Neural-network predictions

[ML-hybrid DFT (HSE06)] SrCa2BiN (P4/mmm): predicted direct gap E_g^dir = 0.69 eV
[ML-r²SCAN+rVV10] RuSbAs (P21/c): formation energy with SOC = -0.32 eV atom⁻¹
[ML-DFT-PBEsol] Ti2CrAl3 (P63/mmc): magnitude of the spin polarization at the Fermi level = 11.1 %
[ML-DFT (r2SCAN)] Ni2In2Si (P-3m1): total density of states (TDOS) at E_F = 0.266 per eV per atom